Crystal & Symmetry & Theory & Drude plasma frequency [eV] \\
\hline
Zr3N2Se2 & P63/mmc & ML-r²SCAN & 2.21 \\
In2 Sn2 Sr1 & P-3m1 & ML-r2SCAN+rVV10 & 2.62 \\
As2 Ba4 In3 Ir6 P2 & C2/c & ML-r²SCAN & 2.13 \\
Al2 Fe3 Sc1 & P4/mmm & ML-r²SCAN & 3.57 \\
Sc2GaRh6 & C2/m & ML-r²SCAN & 3.24 \\
Ge2 Ho2 Ir1 & C2/m & ML-r²SCAN & 2.79 \\
Ba2 Ir11 Rh11 Y2 & P2$_{1}$ & ML-r²SCAN & 3.05 \\
Al3 Au4 Sr2 Zn1 & P-4m2 & ML-r²SCAN & 4.94 \\